# Surrogate-model predictions for possibly hypothetical materials (not simulated directly)

When CdMoTeO6 (cadmium telluromolybdate) (space group P-42_1m, no. 113) is calculated with ML-r2SCAN+U, the effective mass of a hole (m*_h) is 4.4 m_0. We ran ML-r²SCAN on Lu2CaO4 (space group R-3m, no. 166) and found that its effective mass of a hole (m*_h) is 1.73 m_0. When PdP2O6 (space group P-31m, no. 162) is calculated with ML-r2SCAN+U, the effective mass of a hole (m*_h) is 3.8 m_0. We ran ML-r²SCAN on Hg3BeBaF10 (space group C2/c, no. 15) and found that its effective mass of a hole (m*_h) is 8.2 m_0. We ran ML-r2SCAN+rVV10 on Mg2Zn6Te2Se3S3 (space group P3m1) and found that its effective mass of a hole (m*_h) is 0.60 m_0. We ran ML-r²SCAN on Al6Dy2Ba8Br2O19 (space group P2_1, no. 4) and found that its effective mass of a hole (m*_h) is 11.2 m_0. When Ni3NaKSe4 (space group P4_12_12, no. 92) is calculated with ML-HSE06 with spin-orbit coupling where it matters, averaged at 300 K, over all directions, the HSE06 mean hole effective mass m_h* is 1.60 m_0. When MnCdTeO6 (space group P-31c, no. 163) is calculated with ML-r2SCAN+U, the effective mass of a hole (m*_h) is 4.3 m_0. When Sr2MnSiO5 (space group C2) is calculated with ML-r2SCAN+U, the effective mass of a hole (m*_h) is 11.8 m_0. When KTmSe2 (space group R-3m) is calculated with ML-r2SCAN+rVV10, the effective mass of a hole (m*_h) is 0.67 m_0. When MoOF4 (molybdenum oxide tetrafluoride) (space group I4, no. 79) is calculated with ML-r²SCAN, the effective mass of a hole (m*_h) is 13.8 m_0. We ran ML-r²SCAN on Sr7Ra6H26 (space group C2/m, no. 12) and found that its effective mass of a hole (m*_h) is 1.61 m_0.